Estimates from a network trained on simulations for possibly hypothetical materials:

According to ML-r2SCAN+rVV10, Fm-3m Rb2Se(111) on R-3c Al2O3(01-12) (remark: this method failed a lab check) has an interface separation energy of 0.43 J m⁻².
According to ML-r2SCAN with HSE06 band edges, Va_Sb in Cs2Na6TiSb3As (#14) (remark: further charges may be stable) has an E(0/−) - E_VBM of 1.74 eV.
According to ML-r2SCAN with HSE06 band edges, N_Sn in Ca2Cu4Sn2TeS7 (#152) (at the allowed chemical potentials that minimize its formation energy) (remark: further charges may be stable) has a defect formation enthalpy with the Fermi energy at midgap of 3.57 eV.
At the ML-r2SCAN+rVV10 with HSE06 band edges level, Sn_Sb in aluminum antimonide (AlSb) (#186) (at the allowed chemical potentials that minimize its formation energy) (remark: further charges may be stable) shows a defect formation enthalpy with the Fermi energy at midgap of 0.27 eV.
According to ML-r²SCAN, Ta6Nb5V3Ca8C8 (#8) has an estimated electronic band gap of 0.00 eV.
According to ML-r2SCAN+U, K2TlV6Se3O21 (#129) has a formation energy of -1.94 eV per atom.
At the ML-HSE06 with spin–orbit coupling level, In0.375Al0.625N/Al0.75Ga0.25N on GaN(0001) (remark: this method failed a lab check) shows a hole barrier from In0.375Al0.625N into Al0.75Ga0.25N of 0.50 eV.
At the ML-r²SCAN level, SiGe(001) contacted by Ni2Ge shows an interfacial energy γ of 0.74 J m⁻².
At the ML-r²SCAN level, BaHfSi2O7 (#5) shows a hole eff. mass of 3.02 mₑ.
At the ML-r2SCAN with HSE06 band edges level, H_i in AgCuCdSiS4 (#82) (at the allowed chemical potentials that minimize its formation energy) (remark: further charges may be stable) shows a defect formation enthalpy with the Fermi energy at midgap of 1.69 eV.
At the ML-HSE06 level, HgIn2Ge2S6 (P-31m) shows a static relative permittivity of 12.7.
At the ML-r2SCANh level, copper erbium titanium oxide (CuErTi2O6) (#31) shows a high-frequency dielectric constant of 6.23.
According to ML-r²SCAN, the (010) surface of AgIn8(AsF6)7F6 (P1) has a surface energy per unit area of 0.14 J m⁻².
According to ML-r2SCAN+rVV10, a film of SrAl4O7(110) on TiTc(110) (remark: this method failed a lab check) has an interface separation energy of 2.19 J m⁻².
According to ML-r²SCAN, an isolated P solute atom in face-centered cubic Zn has an enthalpy of dissolution of the solute from its elemental form of 0.83 eV.
According to ML-r2SCANh, lithium cobalt bismuth oxide (Li5Co3Bi2O11) (#4) has a high-frequency dielectric constant of 5.25.
According to an ML model of the study of adsorption in HSE06 (starting from r2SCAN's structures), the (001) facet of hafnium cobalt germanide (Hf2Co6Ge) (#12) has a hydrogen adsorption energy calculated with the HSE06 hybrid functional of -0.94 eV.
According to ML-r2SCAN with HSE06 band edges, Ge(111) contacted by CuAl2 (remark: this method failed a lab check) has a ΦBn of 0.63 eV.
According to ML-r²SCAN, the (110) facet of gadolinium niobium oxide (Gd3NbO7) (#7) has an ionization potential of 6.05 eV.
According to ML-r2SCAN with HSE06's shift, amorphous Si95Te5 oxynitride with 11% N (remark: a learned potential made the glass; this method failed a lab check) has an estimated Tauc gap energy ET of 5.12 eV.
According to ML-r²SCAN, Si0.82Sr0.13Mg0.05Ox glass (remark: a learned potential made the glass) has an estimated band gap including tail states of 4.43 eV.
According to ML-r²SCAN, intermetallic Sr2Mg4AgPd3 (#115) has a bare plasma frequency ωpl of 4.61 eV.
At the ML-r2SCAN+rVV10 level, monolayer GeSe on NiSi2(111) shows an unrelaxed work of adhesion of 1.09 J m⁻².
At the ML-r²SCAN level, sodium silver antimonide (Na3Ag3Sb2) (#166) shows a high-frequency dielectric constant of 13.6.
At the ML-r²SCAN level, the (190) surface of Y2AlH2 (Cmcm) shows a work function φ of 3.41 eV.
At the ML-r2SCAN+rVV10 level, C8H14S4 (#2) shows an estimated electronic band gap of 3.68 eV.
According to ML-r2SCAN+rVV10, amorphous Si55Zn31Zr14 oxide (remark: a learned potential made the glass) has a Young's modulus (Y) of 76 GPa.
At the ML-r2SCAN with HSE06 band edges level, Mg_Ti in sodium titanium oxide (Na8Ti5O14) (#2) (at the allowed chemical potentials that minimize its formation energy) (remark: further charges may be stable) shows a defect formation enthalpy with the Fermi energy at midgap of 0.62 eV.
At the ML-r²SCAN level, La2MnScS5 (P1) shows an estimated electronic band gap of 0.07 eV.
According to ML-r2SCAN+rVV10, AgMg(110) bonded to rutile-type IrO2(110) (remark: this method failed a lab check) has a work of interfacial separation per unit area of 3.05 J m⁻².
At the ML-r2SCAN+rVV10 level, the (201) facet of sodium calcium arsenide (NaCaAs) (#62) shows a surface energy per unit area of 0.78 J m⁻².
According to ML-r²SCAN, Si(001) contacted by ScIr has an interfacial energy γ of 0.56 J m⁻².